triclinic Ba₂ScV₃O₁₁ (space group P1̄) by ML-DFT-r2SCAN → hole mass 8.2 m_e
amorphous Si18Ga8Te66Se8 by an ML model of a learned potential → density 4.70 g/cm³
non-crystalline Ge₁₈Te₃₅Se₄₇ by ML-r2SCAN+rVV10 (remark: a learned potential made the glass) → Young's modulus 16.0 GPa
a-ZrO₂ with a crystalline Tc₃TaN₄ metal gate, with 4.5 interfacial O atoms per nm² by ML-DFT-r2SCAN (remark: a learned potential made the glass) → unrelaxed work of separation 3.97 J/m²
amorphous Al70Si26Ti4 oxynitride with 32% N by an ML model of a learned potential → density 2.92 g/cm³
monoclinic CrBAs₂O₆ (space group C2/c) by ML-r2SCAN+U+rVV10 → formation energy -1.83 eV/atom
amorphous As26S21P53 by ML-r2SCAN+D3 (remark: a learned potential made the glass) → formation energy -0.03 eV/atom
Zr18Cr3In6Ga6Ni8 (space group R3m) by ML-DFT-r2SCAN → shear modulus 65 GPa
non-crystalline (SiO₂)₀.₈₅(BaO)₀.₁₁₄(K₂O)₀.₀₃₆ by ML-DFT-r2SCAN (remark: a learned potential made the glass) → static dielectric constant 5.61
cubic Y₂TcO₅ (space group P2₁3) by ML-DFT-r2SCAN → electronic permittivity by r2SCAN 5.20
zirconium tritelluride/silicon(110), with Sr segregation by ML-DFT-r2SCAN → interface energy 0.34 J/m²
a-ZrO₂ with a Mg₃Os metal gate by ML-DFT-r2SCAN (remark: a learned potential made the glass) → unrelaxed work of separation 2.03 J/m²
(331̄)-oriented monoclinic Rb₄In₃AlTe₈ surface (space group Cc) by ML-r2SCAN+rVV10 → surface energy 0.33 J/m2
F-43m GaP(110) on Pnma Ca2Si(011), fit 3 by ML-r2SCAN+rVV10 with HSE06 band edges → valence offset (film less substrate) -0.93 eV
Ba4Be3ZnPbSe9 (space group P-4m2) by ML-r2SCAN+rVV10 → hole mass 0.65 m_e
amorphous Al37Ta33Hf30 oxide by ML-r2SCAN+rVV10 (remark: a learned potential made the glass) → formation energy -3.29 eV/atom
triclinic Bi₂CdO₄ (space group P1̄) by ML-r2SCAN+U (remark: without LO-TO splitting) → highest zone-center phonon 607 cm-1
(111̄)-oriented monoclinic Cr₂Pd₃ surface (space group C2/c) by ML-DFT-r2SCAN → surface energy 1.78 J/m2
non-crystalline 61SiO₂·29.9Al₂O₃·9.1TiO₂ by an ML model of a learned potential → density 2.50 g/cm³
(011)-oriented orthorhombic GeHfO₃ surface (space group Pbam), from the bulk band edges by ML-DFT-r2SCAN → ionization potential 6.10 eV
nickel(100)/ML titanium trisulfide by ML-r2SCAN+rVV10 with HSE06 band edges (remark: this method failed a lab check) → electron barrier 0.11 eV
amorphous In97Hf3 oxide by ML-r2SCAN+rVV10 (remark: a learned potential made the glass) → formation energy -1.84 eV/atom
orthorhombic calcium orthogermanate (Ca₂GeO₄) (space group Pnma), (102) surface, from the bulk band edges by ML-DFT-HSE06 → ionization potential 6.65 eV
CaCd15Re2Hg16O39 (space group Pnc2) by ML-DFT-r2SCAN → electronic permittivity 5.51
non-crystalline 45.8Al₂O₃·23.7Ta₂O₅·30.5ZrO₂ by ML-DFT-r2SCAN (remark: a learned potential made the glass) → static dielectric constant 13.9
monoclinic Ca₈H₁₂C₈S₃N₂ (space group P2₁), N vacancy by ML-r2SCAN with HSE06 band edges (remark: further charges may be stable) → transition level above valence band (+1/0) 2.12 eV
(110)-oriented orthorhombic RhTaO₄ surface (space group Cmm2) by ML-DFT-r2SCAN → surface energy 1.55 J/m2
a-MgO/gallium antimonide by ML-r2SCAN with hybrid band edges (remark: a learned potential made the glass; this method failed a lab check) → electron barrier 1.84 eV
rhombohedral Ca₂Sc₃N₄ (space group R3̄m) by ML-DFT-r2SCAN → estimated band gap 0.00 eV
non-crystalline (SiO₂)₀.₉₁₃(B₂O₃)₀.₀₆(Bi₂O₃)₀.₀₂₇ by ML-r2SCAN+rVV10 (remark: a learned potential made the glass) → density 2.46 g/cm³
monoclinic NaC₂O₂ (space group P2₁/c), neutral Na vacancy, Na-rich limit by ML-r2SCAN+rVV10 → formation energy 4.30 eV
(0001)-oriented trigonal Bi₄As₂S₃ surface (space group P3̄m1) by ML-r2SCAN+D4 → ionization potential 6.27 eV